Estimates, from a fitted model

For each compound: ML-estimated band gap [eV]; ML-estimated Debye temperature [K]; ML-estimated formation enthalpy [eV/atom]
B0.6Al0.4N: 6.0 1202 -1.36
Tl2NdP2S7: 2.6 199 -0.87
SmH3Se3O6: 3.6 255 -1.35
Ag2Al2SiSe6: 2.7 215 -0.70
Ba5Nb0.7Ta3.3O15: 4.0 364 -3.30
Ru0.02Fe1.98GeO4: 2.3 486 -1.70
Na2SrCdSb2: 0.76 219 -0.66
Lu2Cr2CuTe2O14: 2.2 418 -2.15
ZnSe0.9Te0.1: 2.4 270 -0.83
Er2O2(SO4): 6.9 400 -3.05
V3O2S9: 1.2 246 -0.88
CuTm(PO3)2: 3.1 381 -2.63
Ca2AlSbO6: 4.7 664 -2.93
Sr0.49Ba0.51TiO3: 3.4 464 -3.45
Tl1.46Li0.54SiS3: 2.6 175 -0.78
Lu2Cd2Bi4O11: 2.7 265 -1.91
Ba2La4H2S9: 3.0 252 -2.13
Cs3Bi0.39Sb1.61Br9: 2.4 127 -1.31
AgHgBiS3: 1.4 156 -0.25
monoclinic Na4NiW0.8Re0.2O6 [C2/m, no. 12]: 2.3 421 -1.97
Mo0.38Pd0.62Se2: 1.1 167 -0.38
Sr7SnP4O19: 5.5 437 -3.13
Mg0.9Zn0.1Ag2SnS4: 2.1 228 -0.64
CsAs2N6: 3.6 240 0.24